# Predictions of a model fitted to DFT for possibly hypothetical materials

Compound; Space group; Method; Result
Ca₃STe₂; #71; ML-r2SCAN + spin-orbit coupling; conduction-electron spin splitting 0.0 meV
Cs₆GeSe₂Sr₂Te₅; #4; ML-r2SCAN+rVV10 and r2SCAN; effective mass of the hole polaron 4.7 m_0
Br₇CsRbSn₂Tl; #2; ML-r2SCAN+rVV10; predicted E_g^dir 2.00 eV
Ag₄Al₂Au₄GaZn₅; #69; ML-r2SCAN; ε_2^inter(1.25 eV) 32.4
B₂MgO₆Pb; #1; ML-r2SCAN+rVV10; elastic constant C11 295 GPa
La₂PtY; #99; ML-r2SCAN; ω_p,max 3.57 eV
Au₃Co₄Zn; #71; ML-r2SCAN; Young's modulus 124 GPa
AgInSSe; I212121; ML-r2SCAN+rVV10; predicted SOC-corrected band gap 0.63 eV
Hf₉Pu₂Se₁₆; #164; ML-r2SCAN+rVV10; mass per unit volume 8.75 g/cc
yttrium digermanate (Y₂Ge₂O₇); #62; ML-r2SCAN; phonon free energy at 298 K 46 meV atom⁻¹
Ba₃SSe₂; #164; ML-r2SCAN+rVV10 and r2SCAN; electron polaron mass 0.67 m_0
CaGe6C8; Imm2; ML-r2SCAN; net spin moment 0.000 μB/atom
Bi6Mg3O2N2Se6F2; P-1; ML-r2SCAN+rVV10; cohesive energy 3.71 eV per atom
AlIr₄Mn₅; #123; ML-r2SCAN; ε_2^inter(0.5 eV) 48
Hf₅Hg₃In₄La₆O₂₈; #11; an ML model of an independent-particle absorption spectrum (r2SCAN, shifted to HSE06's gap); refractive index at 589 nm 2.15
FNb₃S₇; #65; ML-r2SCAN; predicted smallest same-k valence-to-conduction gap with SOC 0.48 eV